Estimates, from a fitted model

Columns: ML-estimated elastic constant C44 [GPa]; ML-estimated modulus of rigidity [GPa]; ML-estimated thermal conductivity [W/(cm K)]; ML-estimated Young's modulus [gigapascals]; ML-estimated compression modulus [GPa]
EuZr = 21.9, 17.4, 0.125, 43.4, 32.4
copper mercury bromide Cu₂HgBr₆ = 6.1, 7.1, 0.0093, 19.0, 14.1
Sr2Ru2Pb = 23.9, 25.9, 0.061, 67, 56
intermetallic Cd₁₅Al₄ = 13.7, 15.8, 0.58, 45.7, 55
iron titanium oxide Fe₂.₃₄Ti₀.₆₆O₄ = 51, 53, 0.0351, 144, 158
barium sodium fluoride BaNaF₃ = 28.7, 30.8, 0.0269, 74, 55
intermetallic Co₀.₃Ru₀.₇ = 145, 135, 0.466, 359, 270
MoTiV = 51, 56, 0.238, 152, 175
praseodymium phosphide PrP₆ = 29.7, 31.1, 0.0333, 76, 52
NbN₂ (niobium dinitride) = 163, 198, 0.314, 486, 337
Pt0.8Ru0.2 = 110, 93, 0.434, 249, 274
thulium terbium telluride Tm₀.₈₆₄Tb₀.₀₉₆Te = 17.8, 26.8, 0.078, 68, 61
rubidium zinc bromide RbZnBr₃ = 5.6, 6.6, 0.0053, 17.3, 13.5
strontium tin tungsten sulfide SrSnWS₅ = 18.3, 17.9, 0.0122, 44.2, 33.5
intermetallic Ta₀.₉₆W₀.₀₄ = 83, 73, 0.434, 194, 205
intermetallic CaAl₃ = 44.7, 38.8, 0.497, 93, 59
intermetallic K₀.₈Sr₀.₂ = 2.31, 1.35, 0.483, 3.35, 4.16
magnesium niobium oxide MgNbO = 92, 93, 0.178, 235, 158
Se(WO4)2 = 29.2, 29.0, 0.0221, 73, 51
KLiSe0.96S0.04O4 = 16.7, 15.3, 0.0149, 38.1, 29.1
Be1 Co2 Ge1 S6 Zn1 = 35.7, 34.3, 0.0238, 89, 64
sodium scandium bromide Na₃Sc₂Br₉ = 7.2, 7.8, 0.0084, 20.5, 15.1
intermetallic Cs₀.₈K₀.₂ = 1.43, 0.84, 0.183, 2.14, 2.23
Ga1 P3 S10 Sn1 = 13.5, 11.4, 0.0119, 28.3, 20.6
F10 S1 Se1 = 4.10, 4.74, 0.0081, 12.2, 9.0
intermetallic Pd₃Rh = 95, 65, 0.70, 178, 203
intermetallic Fe₀.₀₆Ni₀.₉₄ = 130, 85, 1.00, 221, 192
S0.78Cu0.22 = 21.5, 17.9, 0.0253, 46.3, 32.5
Li0.39Na0.61NiO2 = 53, 57, 0.057, 146, 118
intermetallic CsY₃Ga₉ = 38.5, 38.7, 0.122, 95, 55
Rb6DyAg3Bi3Cl21 = 8.2, 8.7, 0.00347, 22.7, 25.2
Nb0.79Mo0.21 = 29.7, 45.0, 0.52, 121, 188